These calculated values have been blurred a little, so none is exact.

Density functional theory with approximate r²SCAN puts the activation barrier for 3D migration (upper bound) for Pt(i) diffusion in orthorhombic F3Y (#62, q = 0) at 1.5 eV.
In the case of the N(O)-Al(Sn) complex in rutile O2Sn (#136) (remark: the host may rearrange around Al_Sn–N_O(0)), the complex binding energy (neutral pair from neutral constituents, isolated defects minus complex) from approximate HSE06 is about 0.41 eV.
Applied to As(i) diffusion in orthorhombic N2OSi2 (#36, q = -1), approximate r²SCAN gives the activation barrier for 3D migration (upper bound) as 3.17 eV.
Approximate r²SCAN predicts the vacancy formation energy for vacancy-mediated Ag diffusion on the Ti sublattice in hcp Ti (#194) to be 2.15 eV.
We consider N on B's site next to O on N's site in h-BN (P63/mmc) (remark: some electrons of N_B–O_N(-2) may be the host's own), for which the approximate r²SCAN (-/2-) level relative to the valence band maximum is about 4.33 eV.
